{"formula": "amorphous SiO2/HfO2 with an oxide layer of 75% Pb and 25% Ba", "xc": "ML-r2SCAN", "remark": "a learned potential made the glass; this method failed a lab check; the HfO2 is largely crystalline", "threshold shift [V]": -1.106}
{"formula": "SiO2/HfO2 (amorphous, oxide dipole layer with Ga/Tc = 75/25)", "xc": "ML-r2SCAN", "remark": "a learned potential made the glass; this method failed a lab check; the HfO2 is largely crystalline", "threshold shift [V]": 0.019}
{"formula": "SiO2/HfO2 (amorphous, oxide dipole layer with Ba/Ti = 75/25)", "xc": "ML-r2SCAN", "remark": "a learned potential made the glass; this method failed a lab check; the HfO2 is largely crystalline", "threshold shift [V]": -1.120}
{"formula": "amorphous SiO2/HfO2 with an oxide layer of 75% Ag and 25% Tc", "xc": "ML-r2SCAN", "remark": "a learned potential made the glass; this method failed a lab check; the HfO2 is largely crystalline", "threshold shift [V]": -0.767}
{"formula": "SiO2/HfO2 (amorphous, oxide dipole layer with Ba/Cs = 50/50)", "xc": "ML-r2SCAN", "remark": "a learned potential made the glass; this method failed a lab check; the HfO2 is largely crystalline", "threshold shift [V]": -1.845}
{"formula": "SiO2/HfO2 (amorphous, oxide dipole layer with U/Sr = 75/25)", "xc": "ML-r2SCAN", "remark": "a learned potential made the glass; this method failed a lab check; the HfO2 is largely crystalline", "threshold shift [V]": -0.350}
{"formula": "SiO2/HfO2 (amorphous, oxide dipole layer with Po/Ca = 75/25)", "xc": "ML-r2SCAN", "remark": "a learned potential made the glass; this method failed a lab check; the HfO2 is largely crystalline", "threshold shift [V]": -0.871}
{"formula": "SiO2/HfO2 (amorphous, oxide dipole layer with Ra/Yb = 50/50)", "xc": "ML-r2SCAN", "remark": "a learned potential made the glass; this method failed a lab check; the HfO2 is largely crystalline", "threshold shift [V]": -0.773}
{"formula": "amorphous SiO2/HfO2 with an oxide layer of 50% Dy and 50% Tl", "xc": "ML-r2SCAN", "remark": "a learned potential made the glass; this method failed a lab check; the HfO2 is largely crystalline", "threshold shift [V]": -0.796}
{"formula": "SiO2/HfO2 (amorphous, oxide dipole layer with Lu/Ca = 75/25)", "xc": "ML-r2SCAN", "remark": "a learned potential made the glass; this method failed a lab check; the HfO2 is largely crystalline", "threshold shift [V]": -0.420}
{"formula": "amorphous SiO2/HfO2 with an oxide layer of 75% Pm and 25% Ga", "xc": "ML-r2SCAN", "remark": "a learned potential made the glass; this method failed a lab check; the HfO2 is largely crystalline", "threshold shift [V]": -0.436}
{"formula": "SiO2/HfO2 (amorphous, oxide dipole layer with Lu/P = 50/50)", "xc": "ML-r2SCAN", "remark": "a learned potential made the glass; this method failed a lab check; the HfO2 is largely crystalline", "threshold shift [V]": -0.267}
{"formula": "SiO2/HfO2 (amorphous, oxide dipole layer with Y/Sm = 75/25)", "xc": "ML-r2SCAN", "remark": "a learned potential made the glass; this method failed a lab check; the HfO2 is largely crystalline", "threshold shift [V]": -0.420}
{"formula": "SiO2/HfO2 (amorphous, oxide dipole layer with Ga/Lu = 75/25)", "xc": "ML-r2SCAN", "remark": "a learned potential made the glass; this method failed a lab check; the HfO2 is largely crystalline", "threshold shift [V]": 0.026}
{"formula": "SiO2/HfO2 (amorphous, oxide dipole layer with Sn/Gd = 75/25)", "xc": "ML-r2SCAN", "remark": "a learned potential made the glass; this method failed a lab check; the HfO2 is largely crystalline", "threshold shift [V]": -0.120}
{"formula": "SiO2/HfO2 (amorphous, oxide dipole layer with La/Gd = 75/25)", "xc": "ML-r2SCAN", "remark": "a learned potential made the glass; this method failed a lab check; the HfO2 is largely crystalline", "threshold shift [V]": -0.608}
{"formula": "SiO2/HfO2 (amorphous, oxide dipole layer with Ce/Mo = 50/50)", "xc": "ML-r2SCAN", "remark": "a learned potential made the glass; this method failed a lab check; the HfO2 is largely crystalline", "threshold shift [V]": -0.477}
{"formula": "amorphous SiO2/HfO2 with an oxide layer of 75% Ta and 25% P", "xc": "ML-r2SCAN", "remark": "a learned potential made the glass; this method failed a lab check; the HfO2 is largely crystalline", "threshold shift [V]": -0.307}
{"formula": "amorphous SiO2/HfO2 with an oxide layer of 75% Nb and 25% W", "xc": "ML-r2SCAN", "remark": "a learned potential made the glass; this method failed a lab check; the HfO2 is largely crystalline", "threshold shift [V]": -0.226}
{"formula": "SiO2/HfO2 (amorphous, oxide dipole layer with Ho/Tl = 50/50)", "xc": "ML-r2SCAN", "remark": "a learned potential made the glass; this method failed a lab check; the HfO2 is largely crystalline", "threshold shift [V]": -0.776}
{"formula": "SiO2/HfO2 (amorphous, oxide dipole layer with Ce/Nd = 75/25)", "xc": "ML-r2SCAN", "remark": "a learned potential made the glass; this method failed a lab check; the HfO2 is largely crystalline", "threshold shift [V]": -0.490}
{"formula": "amorphous SiO2/HfO2 with a mixed-oxide dipole layer (50% Mg, 50% Li, 3.6×10¹⁴ cations/cm²)", "xc": "ML-r2SCAN", "remark": "a learned potential made the glass; this method failed a lab check; the HfO2 is largely crystalline", "threshold shift [V]": -0.648}
{"formula": "amorphous SiO2/HfO2 with an oxide layer of 50% Ga and 50% Sn, at 3.6×10¹⁴ cations/cm²", "xc": "ML-r2SCAN", "remark": "a learned potential made the glass; this method failed a lab check; the HfO2 is largely crystalline", "threshold shift [V]": 0.045}
{"formula": "SiO2/HfO2 (amorphous, oxide dipole layer with La/Ce = 75/25)", "xc": "ML-r2SCAN", "remark": "a learned potential made the glass; this method failed a lab check; the HfO2 is largely crystalline", "threshold shift [V]": -0.578}